Machine-learning estimates, not calculations

According to estimated r²SCAN+rVV10, Fdd2 Au2O3(010) on Cmcm Ta3N5(001) has a work of interfacial separation of 3.5 J/m².
According to estimated r²SCAN+rVV10, P21212 Pd7Se4(010) deposited on Fm-3m Rb2TeCl6(110) (remark: this method failed a lab check: work of separation) has a work of interfacial separation of 0.4 J/m².
According to estimated r²SCAN+rVV10, Fm-3m Ag(110) deposited on Pm-3m ScRh3(100) has a work of interfacial separation of 3.1 J/m².
According to estimated r²SCAN+rVV10, Pm-3m Ni3Ge(100) deposited on Pnma CaSnO3(010) (remark: this method failed a lab check: work of separation) has a work of interfacial separation of 2.5 J/m².
At the estimated r²SCAN+rVV10 level, P-6m2 WN(0001) deposited on Fm-3m Co2MnSi(111) shows a work of interfacial separation of 5.8 J/m².
According to estimated r²SCAN+rVV10, P4/nmm CaHCl(001) on F-43m GaP(110) has a work of interfacial separation of 0.3 J/m².
At the estimated r²SCAN+rVV10 level, P63/mmc Tm(10-11) deposited on F-43m ThNiSn(110) (remark: this method failed a lab check: work of separation) shows a work of interfacial separation of 2.4 J/m².
According to estimated r²SCAN+rVV10, P4/nmm PrSF(001) on Pnnm RuAs2(101) has a work of interfacial separation of 0.9 J/m².